{"formula": "Cu2ZnSiSeS3", "sg": "Pmn21", "case": "(0 1 0) slab", "xc": "ML-r2SCAN", "IP [eV]": 5.04}
{"formula": "ordered Mg0.25Cd0.75O", "sg": "I4/mmm", "case": "(1 0 0) slab", "xc": "ML-r2SCAN", "IP [eV]": 4.77}
{"formula": "LiP3", "sg": "P-1", "case": "(1 0 -1) slab", "xc": "ML-r2SCAN", "IP [eV]": 4.37}
{"formula": "Sn3O4PF", "sg": "Amm2", "case": "(010) surface", "xc": "ML-r2SCAN", "IP [eV]": 5.69}
{"formula": "Sr3SnTe4", "sg": "Cmmm", "case": "(0 2 1) slab", "xc": "ML-r2SCAN", "IP [eV]": 4.56}
{"formula": "MoSi2N4", "sg": "P1", "case": "(1 0 0) slab", "xc": "ML-r2SCAN", "IP [eV]": 5.17}
{"formula": "TCNE", "sg": "P21/c", "case": "(1 0 -2) slab", "xc": "ML-r2SCAN+D4", "IP [eV]": 8.17}
{"formula": "RbBa2ZrO4F", "sg": "I4/mcm", "case": "(101) surface", "xc": "ML-r2SCAN", "IP [eV]": 4.69}
{"formula": "tin(IV) sulfide", "sg": "P-3m1", "case": "(0001) slab", "xc": "ML-r2SCAN+rVV10", "IP [eV]": 7.03}
{"formula": "Ba2InRuO6", "sg": "P-3m1", "case": "(11-20) slab", "xc": "ML-r2SCAN", "IP [eV]": 5.22}
{"formula": "bismuth(III) telluride", "sg": "P63cm", "case": "(11-20) slab", "xc": "ML-r2SCAN+rVV10", "IP [eV]": 5.09}
{"formula": "BiAlSiO5", "sg": "P21/c", "case": "(100) surface", "xc": "ML-r2SCAN", "IP [eV]": 6.41}
{"formula": "Cs2TlP", "sg": "Imm2", "case": "(1 1 2) slab", "xc": "ML-r2SCAN+rVV10", "IP [eV]": 2.10}
{"formula": "Nd8BiCr7O24", "sg": "P-1", "case": "(0 2 -3) slab", "xc": "ML-r2SCAN+U", "remark": "4f levels left out", "IP [eV]": 4.95}
{"formula": "calcium dihydrogen phosphate", "sg": "P-1", "case": "(1 -1 1) slab", "xc": "ML-r2SCAN", "IP [eV]": 7.64}
{"formula": "beryllium arsenide", "sg": "P-3m1", "case": "(10-11) slab", "xc": "ML-r2SCAN+rVV10", "IP [eV]": 4.43}
{"formula": "AgGaTeSe", "sg": "Cc", "case": "(010) surface", "xc": "ML-r2SCAN+rVV10", "IP [eV]": 5.60}
{"formula": "RbLiHfSe3", "sg": "Cmcm", "case": "(1 1 1) slab", "xc": "ML-r2SCAN+rVV10", "IP [eV]": 4.82}
{"formula": "Ga2GeTe", "sg": "I-42d", "case": "(0 0 1) slab", "xc": "ML-r2SCAN+rVV10", "IP [eV]": 4.75}
{"formula": "GaSiAsSe", "sg": "P-6m2", "case": "(11-22) slab", "xc": "ML-r2SCAN", "IP [eV]": 5.36}
{"formula": "HgI2", "sg": "Ibam", "case": "(010) surface", "xc": "ML-r2SCAN+rVV10", "IP [eV]": 6.48}
{"formula": "Ca4FeGaAl2O10", "sg": "P21/c", "case": "(0 1 0) slab", "xc": "ML-PBEsol", "IP [eV]": 5.26}
{"formula": "C6H6NNaO3S", "sg": "P21/c", "case": "(100) surface", "xc": "ML-r2SCAN+rVV10", "IP [eV]": 5.28}
{"formula": "ordered In0.5Al0.5N", "sg": "I-42d", "case": "(1 0 2) slab", "xc": "ML-r2SCAN+rVV10", "IP [eV]": 5.48}